Machine-learning estimates, not calculations

| crystal | theory | remark | result |
|---|---|---|---|
| ZnSiO3(100)/BeAl2O4(100) interface | ML-predicted r2SCAN+rVV10 | - | ideal work of separation (W_sep) 2.83 J/m2 |
| P-6m2 NbN(10-12) on P63/m Ti3Se4(10-10) | ML-predicted r2SCAN+rVV10 | - | ideal work of separation (W_sep) 2.46 J/m2 |
| P21/c As2Se3(010) on Fm-3m Rb2Te(110) | ML-predicted r2SCAN+rVV10 | - | ideal work of separation (W_sep) 0.35 J/m2 |
| P63/mmc Pm(0001) on Fm-3m Pt(111) | ML-predicted r2SCAN+rVV10 | - | ideal work of separation (W_sep) 4.82 J/m2 |
| CrSb(0001)/Mg(0001) interface | ML-predicted r2SCAN+rVV10 | - | ideal work of separation (W_sep) 1.39 J/m2 |
| Pd2Si(0001)/V2AlC(0001) interface | ML-predicted r2SCAN+rVV10 | - | ideal work of separation (W_sep) 4.05 J/m2 |
| Pnma Fe3C(110) on Cmcm CaAg(010) | ML-predicted r2SCAN+rVV10 | - | ideal work of separation (W_sep) 2.15 J/m2 |
| I4/m Hf5Te4(100) on R-3m Y2C(10-14) | ML-predicted r2SCAN+rVV10 | - | ideal work of separation (W_sep) 0.98 J/m2 |
| Ti3Ge(101)/tetragonal MoO2(101) interface | ML-predicted r2SCAN+rVV10 | - | ideal work of separation (W_sep) 3.97 J/m2 |
| P63/mmc Ta2GaC(0001) on Fd-3m YRh2(111) | ML-predicted r2SCAN+rVV10 | - | ideal work of separation (W_sep) 4.04 J/m2 |
| V3Ge(110)/FePd(101) interface | ML-predicted r2SCAN+rVV10 | - | ideal work of separation (W_sep) 3.98 J/m2 |
| Pm-3m HoHg(110) on Pmc21 AlInN2(100) [wurtzite (11-20)] | ML-predicted r2SCAN+rVV10 | this method failed a lab check: work of separation | ideal work of separation (W_sep) 2.43 J/m2 |
| In(101)/Ba3V2O8(01-15) interface | ML-predicted r2SCAN+rVV10 | this method failed a lab check: work of separation | ideal work of separation (W_sep) 0.61 J/m2 |
| C2/m Ni3Sn4(001) on P213 RhSi(100) | ML-predicted r2SCAN+rVV10 | - | ideal work of separation (W_sep) 2.19 J/m2 |
| R-3 Mo3Te4(10-11) on P4/mbm YB4(001) | ML-predicted r2SCAN+rVV10 | - | ideal work of separation (W_sep) 1.98 J/m2 |
| KLaTe2(01-12)/HfS2(0001) interface | ML-predicted r2SCAN+rVV10 | - | ideal work of separation (W_sep) 0.15 J/m2 |
| PrPt2(111)/tetragonal MoO2(101) interface | ML-predicted r2SCAN+rVV10 | - | ideal work of separation (W_sep) 3.27 J/m2 |
| I4/mmm WSi2(110) on Pm-3n Nb3Sn(111) | ML-predicted r2SCAN+rVV10 | - | ideal work of separation (W_sep) 4.27 J/m2 |
| Sr(001) on PdCoO2(01−11) (delafossite structure) | ML-predicted r2SCAN+rVV10 | this method has passed no lab check, and failed one on pairs that react | separation work 2.84 J/m2 |
| Sc(0001)/zircon-type YVO4(100) interface | ML-predicted r2SCAN+rVV10 | this method failed a lab check: a work of adhesion's change between two substrates | separation work 2.99 J/m2 |
| Ba(110) on B-ended MgB2(10−14) (aluminium diboride structure) | ML-predicted r2SCAN+rVV10 | this method has passed no lab check, and failed one on pairs that react | separation work 1.59 J/m2 |
| P-3m1 Ti2O(10-10) on Pm-3m YZn(111) | ML-predicted r2SCAN+rVV10 | - | ideal work of separation (W_sep) 3.01 J/m2 |
| Ca(111)/Fe2P-type Pd2Si(10−11) interface | ML-predicted r2SCAN+rVV10 | this method has passed no lab check, and failed one on pairs that react | separation work 2.57 J/m2 |
| V3Sb(110)/RuIn3(101) interface | ML-predicted r2SCAN+rVV10 | this method failed a lab check: work of separation | ideal work of separation (W_sep) 3.95 J/m2 |
| Fm-3m Cu(100) on P21/c ZnAs2(010) | ML-predicted r2SCAN+rVV10 | this method failed a lab check: work of separation | ideal work of separation (W_sep) 1.47 J/m2 |
| R-3m KNdS2(0001) on R-3m RbYS2(0001) | ML-predicted r2SCAN+rVV10 | - | ideal work of separation (W_sep) 1.21 J/m2 |
| Pt(100)/Zr3Te(101) interface | ML-predicted r2SCAN+rVV10 | - | ideal work of separation (W_sep) 4.93 J/m2 |
| Cmcm TaB(111) on C2/c Ta2O5(100) | ML-predicted r2SCAN+rVV10 | this method failed a lab check: work of separation | ideal work of separation (W_sep) 2.11 J/m2 |
| R-3m PtCoO2(0001) on Pm-3m YPt3(100) | ML-predicted r2SCAN+rVV10 | - | ideal work of separation (W_sep) 4.88 J/m2 |
| Ba3V2O8(0001)/Er2O2Se(0001) interface | ML-predicted r2SCAN+rVV10 | - | ideal work of separation (W_sep) 0.5 J/m2 |
| LaSn3(110)/Ge(100) interface | ML-predicted r2SCAN+rVV10 | this method failed a lab check: work of separation | ideal work of separation (W_sep) 1.57 J/m2 |
| OsP2(001)/K3P(10-10) interface | ML-predicted r2SCAN+rVV10 | - | ideal work of separation (W_sep) 1.1 J/m2 |